Estimates, from a fitted model

For each compound: ML-estimated heat of formation [eV/at.]; ML-estimated Youngs modulus [GPa]; ML-estimated bulk modulus [gigapascals]; ML-estimated Debye temperature [kelvin]; ML-estimated highest zone-centre phonon frequency [cm^-1]
Co2 Ge1 K6 S8 Zn1 -1.1 35.4 28 246 434
Cl1 I1 Li2 -1.7 34.1 24 250 209
orthorhombic osmium(IV) bromide (OsBr4) (Cmmm) -0.31 20.2 13 121 293
sodium hexafluoroplatinate(IV) (Na2PtF6) -2.3 43.3 34 271 616
Co3 In1 0.02 129 140 286 248
Ce2 Ni1 O8 Sn2 -2.6 186 150 432 712
O7 Pb2 Y2 -2.4 191 160 407 680
Cl15 Fe2 K2 Y3 -2.1 26.5 23 208 318